Surrogate-model predictions

- Pm-3m PaIr3(111) on Fm-3m Rb2S(111): ML-predicted r2SCAN+rVV10 (remark: this method failed a lab check: work of separation) W_sep 1.43 J m⁻²
- Zr5Ge3 (0001) [P63/mcm] on Ir (111) [Fm-3m]: ML-predicted r2SCAN+rVV10 W_sep 4.35 J m⁻²
- Cs (111) [Im-3m] on TiGe2 (001) [Fddd]: ML-predicted r2SCAN+rVV10 W_sep 0.88 J m⁻²
- Ba3P4 (110) [Fdd2] on Ga4GeO8 (001) [C2/m]: ML-predicted r2SCAN+rVV10 W_sep 1.16 J m⁻²
- Pd3S (001) [Cmcm] on TbHg (100) [Pm-3m]: ML-predicted r2SCAN+rVV10 W_sep 4.01 J m⁻²
- SrMoO4 (101) [I41/a] on GaN (10-10) [P63mc]: ML-predicted r2SCAN+rVV10 W_sep 1.04 J m⁻²
- WSi2 (101) [I4/mmm] on Al (111) [Fm-3m]: ML-predicted r2SCAN+rVV10 W_sep 2.37 J m⁻²
- Zr5Si3 (10-10) [P63/mcm] on KPrTe2 (10-14) [R-3m]: ML-predicted r2SCAN+rVV10 (remark: this method failed a lab check: work of separation) W_sep 1.41 J m⁻²
- Ga (010) deposited on Hf-terminated SrHfO3 (101): ML-predicted r2SCAN+rVV10 (remark: this method failed a lab check: a work of adhesion's change between two substrates) W_sep 0.86 J m⁻²
- Pb (100) [Fm-3m] on GaSb (110) [F-43m]: ML-predicted r2SCAN+rVV10 (remark: this method failed a lab check: work of separation) W_sep 0.59 J m⁻²
- Ta (110) deposited on ZrSi (111): ML-predicted r2SCAN+rVV10 (remark: this method has passed no lab check, and failed one on pairs that react) W_sep 4.03 J m⁻²
- P6222 NbSi2(0001) on P63/mcm Y5Si3(10-10): ML-predicted r2SCAN+rVV10 W_sep 3.05 J m⁻²
- La (110) [Fm-3m] on YSi (001) [Cmcm]: ML-predicted r2SCAN+rVV10 W_sep 2.07 J m⁻²
- Pm-3m ThRh3(100) on Pnma Co2Si(001): ML-predicted r2SCAN+rVV10 W_sep 4.43 J m⁻²
- CuGaS2 (101) [I-42d] on CuAlSe2 (110) [I-42d]: ML-predicted r2SCAN+rVV10 W_sep 0.46 J m⁻²
- TaSi2 (10-10) [P6422] on TmIn3 (110) [Pm-3m]: ML-predicted r2SCAN+rVV10 W_sep 2.76 J m⁻²
- LiPb (11-20) [R-3m] on Si2N2O (110) [Cmc21]: ML-predicted r2SCAN+rVV10 (remark: this method failed a lab check: work of separation) W_sep 1.68 J m⁻²
- P63/mmc Be(10-10) on R-3m CdCN2(01-12): ML-predicted r2SCAN+rVV10 (remark: this method failed a lab check: work of separation) W_sep 1.27 J m⁻²
- KZnF3 (110) [Pm-3m] on Lu2Ti2O7 (110) [Fd-3m]: ML-predicted r2SCAN+rVV10 W_sep 1.02 J m⁻²
- PtSn (10-11) [P63/mmc] on HfTe5 (010) [Cmcm]: ML-predicted r2SCAN+rVV10 W_sep 1 J m⁻²
- LaRh2 (110) [Fd-3m] on TaTe4 (110) [P4/mcc]: ML-predicted r2SCAN+rVV10 W_sep 2.09 J m⁻²
- Sn (110) [I41/amd] on RbAlF4 (100) [P4/mbm]: ML-predicted r2SCAN+rVV10 (remark: this method failed a lab check: work of separation) W_sep 0.23 J m⁻²
- P4/mmm FePd(001) on Pm-3m VRh3(110): ML-predicted r2SCAN+rVV10 W_sep 5.42 J m⁻²
- Na2S (111) [Fm-3m] on InS (010) [Pnnm]: ML-predicted r2SCAN+rVV10 W_sep 0.39 J m⁻²